Surrogate-model predictions

Within ML-r²SCAN+rVV10, a tetragonal CoPt(100)/orthorhombic CaTiO3(100) stack (remark: this method failed a lab check: work of separation) is found to have an interfacial work of separation of 1.75 J m⁻².
Pnnm RuSb2(010) on F-43m InAs(110) was studied in ML-r²SCAN+rVV10, where its interfacial work of separation equals 1.21 J m⁻².
Within ML-r²SCAN+rVV10, a tetragonal TiAl3(112)/orthorhombic BaBr2(001) stack (remark: this method failed a lab check: work of separation) is found to have an interfacial work of separation of 0.48 J m⁻².
a δ-Ni2Si(001)/B2 VTc(111) stack was studied in ML-r²SCAN+rVV10, where its interfacial work of separation equals 4.95 J m⁻².
an orthorhombic Hf3AlN(010)/trigonal Ta2C(01-11) stack was studied in ML-r²SCAN+rVV10, where its interfacial work of separation equals 3.99 J m⁻².
Within ML-r²SCAN+rVV10, the interface between Zn(0001) and CaTiO3(001) (remark: this method failed a lab check: a work of adhesion's change between two substrates) is found to have an interfacial work of separation of 0.63 J m⁻².
Within ML-r²SCAN+rVV10, a tetragonal Ta2Se(001)/hexagonal Tm(10-10) stack is found to have an interfacial work of separation of 1.66 J m⁻².
Within ML-r²SCAN+rVV10, P6/mmm MgB2(10-11) on Fm-3m ZrB12(111) is found to have an interfacial work of separation of 3.51 J m⁻².
a rhombohedral Ni3S2(21-31)/bcc Na(110) stack was studied in ML-r²SCAN+rVV10, where its interfacial work of separation equals 1.47 J m⁻².
P63/mmc Hf2S(0001) on Pbcn V2C(010) was studied in ML-r²SCAN+rVV10, where its interfacial work of separation equals 4.78 J m⁻².
Within ML-r²SCAN+rVV10, P-43m Cu3VS4(110) on I41/amd TiO2(101) is found to have an interfacial work of separation of 0.68 J m⁻².
a cubic YMg(110)/tetragonal BaTiO3(100) stack was studied in ML-r²SCAN+rVV10 (remark: this method failed a lab check: work of separation), where its interfacial work of separation equals 2.37 J m⁻².
Within ML-r²SCAN+rVV10, Cmcm YSi(010) on P63/m Si3N4(10-10) (remark: this method failed a lab check: work of separation) is found to have an interfacial work of separation of 2.46 J m⁻².
Within ML-r²SCAN+rVV10, a Chevrel-phase Mo3Te4(11-20)/hexagonal VB2(10-11) stack is found to have an interfacial work of separation of 0.69 J m⁻².
a cubic LaMg2(110)/monoclinic CuAl(11-2) stack was studied in ML-r²SCAN+rVV10, where its interfacial work of separation equals 2.73 J m⁻².
a fcc Ag(111)/rhombohedral MoB2(01-12) stack was studied in ML-r²SCAN+rVV10, where its interfacial work of separation equals 2.37 J m⁻².
Within ML-r²SCAN+rVV10, a body-centered tetragonal In(001)/cubic MnS(100) stack (remark: this method failed a lab check: work of separation) is found to have an interfacial work of separation of 0.57 J m⁻².
Within ML-r²SCAN+rVV10, a fcc Pt(111)/cubic ZrOS(100) stack (remark: this method failed a lab check: work of separation) is found to have an interfacial work of separation of 2.04 J m⁻².
a hexagonal CrSb(10-10)/orthorhombic SrSnO3(001) stack was studied in ML-r²SCAN+rVV10 (remark: this method failed a lab check: work of separation), where its interfacial work of separation equals 1.73 J m⁻².
Within ML-r²SCAN+rVV10, R-3m MoB2(10-14) on P63/mmc Cd(0001) is found to have an interfacial work of separation of 1.78 J m⁻².
a hexagonal ScB2(11-20)/rhombohedral Bi4Se3(0001) stack was studied in ML-r²SCAN+rVV10, where its interfacial work of separation equals 1.73 J m⁻².
P63/mcm Hf5Si3(10-10) on P6/mmm NbAu2(10-10) was studied in ML-r²SCAN+rVV10, where its interfacial work of separation equals 4.44 J m⁻².
Within ML-r²SCAN+rVV10, a bcc W(110)/α-Li3N(10-10) stack (remark: this method failed a lab check: work of separation) is found to have an interfacial work of separation of 1.95 J m⁻².
a tetragonal BiOF(001)/ε-GaSe(0001) stack was studied in ML-r²SCAN+rVV10, where its interfacial work of separation equals 0.25 J m⁻².